Q: What does ML-DD-RSH-CAM give for S vacancy in BaAgScSe2S (Cmcm) (remark: further charges may be stable)?
A: The (0/-) charge transition level above the VBM is 1.93 eV.

Q: What does an ML model of a dielectric-dependent hybrid with spin–orbit coupling give for the PbSnO₃–NaSbO₃ heterointerface on SrTiO₃(001) (remark: this method failed a lab check)?
A: The valence band lineup (PbSnO₃ measured from NaSbO₃) is 1.38 eV.

Q: What does ML-r2SCAN and HSE06 give for NbFe₂F₆ (P3̄1m, trigonal)?
A: The optical permittivity ε_opt is 2.75.

Task: estimate the ML-r2SCAN+rVV10 result for non-crystalline Hf₀.₉₇Sr₀.₀₃O₀.₇₅N₀.₈₁ (remark: a learned potential made the glass).
Answer: E 161 GPa

Q: What does ML-r2SCAN+rVV10 with HSE06 band edges give for orthorhombic AlInN₂ (010) [wurtzite (10-10)] on a cubic BaS (100) substrate, lattice match 2?
A: The valence band lineup (AlInN₂ measured from BaS) is 0.22 eV.

Task: estimate the ML-HSE06 result for a Pr-for-Sr substitution (Pr(Sr)) in Au₂SrS₂ (I4₁/amd, tetragonal) (remark: further charges may be stable; 4f levels left out).
Answer: (+/0) charge transition level above the VBM 2.26 eV

Q: What does ML-r2SCAN give for CdZn₂Al₃BeP₇ (Pm, monoclinic)?
A: The static ε_r is 13.4.

Task: estimate the ML-r2SCAN+D4 result for the (010) Sn₂Te₅ surface (Cmcm, orthorhombic).
Answer: workfunction 4.72 eV

Task: estimate the ML-r2SCAN+rVV10 result for amorphous Zr61Ti39 oxide (remark: a learned potential made the glass).
Answer: E 134 GPa

Task: estimate the ML-r2SCAN result for Mg3MnPd12 (P4/mmm).
Answer: plasma frequency ω_p 4.69 eV

Q: What does ML-DD-RSH-CAM give for a H interstitial defect (Hᵢ) in TlCdN₃O₆ (R3, rhombohedral) (remark: further charges may be stable)?
A: The (+/0) charge transition level above the VBM is 3.01 eV.

Q: What does ML-r2SCAN+rVV10 with HSE06 band edges give for the S self-interstitial (Sᵢ) in MgCa₄S₅ (I4/m, tetragonal) (remark: further charges may be stable)?
A: The (+/0) charge transition level above the VBM is 0.48 eV.